crystal; space group; case; functional; remark; result
Ir4Pt4AuSi3; P-43m; -; ML-DFT-r2SCAN; -; estimated electronic band gap 0.00 eV
single-layer PbI2 supported on Ir(111); -; -; ML-r2SCAN+rVV10 with HSE06 band edges; this method failed a lab check; ΦBn 0.38 eV
Sm3SbS7; Cmcm; -; ML-DFT-r2SCAN; without LO-TO splitting; highest-frequency Γ mode without LO–TO splitting 368 1/cm
amorphous Fe51Ti20B29 alloy (at.%); -; -; ML-DFT-r2SCAN; a learned potential made the glass; energy of formation ΔEf -0.15 eV/atom
Ti2InNi3Pt13Rh; #1; -; ML-DFT-r2SCAN; -; estimated electronic band gap 0.00 eV
BaCaNb7Si15; P4/nmm; -; ML-DFT-r2SCAN; -; formation enthalpy -0.49 eV/atom
Sb2SI2; #166; -; ML-r2SCAN+rVV10; -; formation enthalpy -0.25 eV/atom
Mg0.9375Hg0.0625S–Si heterointerface (substrate: Si0.28125Ge0.71875(001)); -; -; ML-HSE06 + spin-orbit coupling; this method failed a lab check; CBO (Si relative to Hg0.0625Mg0.9375S) -0.60 eV
Sr(001)/B-terminated Ta2B(001) interface; -; -; ML-r2SCAN+rVV10; this method failed a lab check; work of separation 1.90 J/m2
orthorhombic inverse perovskite Sr3SiO; -; -; ML-DFT-r2SCAN; -; Tr(κL)/3 of the isotopically pure material at room temperature (BTE, r2SCAN functional) 2.42 W/(m K)
Ti2NPd; #123; -; ML-DFT-r2SCAN; -; ωp 4.48 eV
Ca2N bilayer; -; -; ML-r2SCAN+rVV10; this method failed a lab check; work of separation 0.504 J/m2
Ag2BeGeSe3S(010) surface; #8; -; ML-DFT-r2SCAN; -; specific surface energy 0.40 J/m2
Zn2HgSnTe2S2; #63; neutral S-site vacancy, sulfur chemical potential at its upper limit; ML-r2SCAN+rVV10; -; formation enthalpy 2.06 eV
WC-type MoP(10-11) contact to rhombohedral Bi2Se3(0001), lattice match 2; -; -; ML-r2SCAN+rVV10 with HSE06 band edges; this method failed a lab check; ΦBn -0.68 eV
Zn(N3)2; #14; S atom occupying a N lattice site; ML-DFT-HSE06; further charges may be stable; (1+/0) donor level above the valence band 2.07 eV